formula	space group	case	method	remark	result
TiAl(101) coating on corundum-structured In₂O₃(0001)	-	-	ML-r2SCAN+rVV10	this method failed a lab check	interface separation energy 2.4 J/m²
Mo dissolved in Al at 700 K	-	-	ML-r2SCAN	-	free energy of grain boundary segregation -0.3 eV
SrTiO₂(TeO₃)	P1̄	neutral point defect V_Sr, Sr-rich chemical potentials	ML-r2SCAN	-	formation energy E_f 10.0 eV
t-BaSnF₄	-	-	ML-r2SCAN and r2SCAN+rVV10	-	static ε_r 20
Mg₄CaO₅	I4/m	neutral point defect V_Ca, Ca-rich chemical potentials	ML-r2SCAN	-	formation energy E_f 9.1 eV
YBO₂Se	Cmc2₁	point defect Nb_O	ML-r2SCAN with HSE06 band edges	further charges may be stable	ε(−/0) − E_v 2.2 eV
Cu(001) coating on Mg-terminated KMgF₃(001)	-	-	ML-r2SCAN+rVV10 with HSE06 band edges	-	n-type Schottky barrier 4.5 eV
MnPt(110) contact on GeSe(100)	-	-	ML-r2SCAN+rVV10 with HSE06 band edges	this method failed a lab check	n-type Schottky barrier 0.5 eV
TaS₂/ML ZrS₃ junction	-	-	ML-r2SCAN+rVV10 with HSE06 band edges	this method failed a lab check	n-type Schottky barrier 1.4 eV
amorphous SiO2/HfO2 with an oxide layer of 50% Ag and 50% Dy	-	-	ML-r2SCAN	a learned potential made the glass; this method failed a lab check; the HfO2 is largely crystalline	ΔVt -0.83 V
CuGaSe₂(101)/Mg₂NF(100) heterointerface	-	-	ML-r2SCAN+rVV10 with HSE06 band edges	-	barrier height for holes going from the film to the substrate 0.8 eV
Gd on top of O-terminated diamond(110)	-	-	ML-r2SCAN with HSE06 band edges	this method failed a lab check; 4f levels left out	n-type Schottky barrier 3.4 eV